Estimates, from a fitted model

For each compound: ML-estimated band gap energy [eV]; ML-estimated volume per atom [Å³ per atom]
GeS0.65Se0.35: 1.43 21.3
ordered CuTe0.5S1.5: 1.32 19.85
Ca3Si6N2O12: 6.37 11.74
lanthanum silver selenide (LaAg7Se5): 0.83 22.6
gallium silver tin sulfide (GaAgSn2S6): 2.21 23.2
YbSm0.4Bi1.6IO4: 2.16 17.96
EuBiSSeO [P4/nmm]: 0.67 22.0
cesium phosphide (Cs3P): 1.05 43.2